Values estimated by a neural network for possibly hypothetical materials (not first-principles results).

When Li2CeAgBi2 (space group R3) is calculated with ML-r2SCAN shifted to the HSE06 gap, the index of refraction for c-polarized light (589 nm) is 4.19.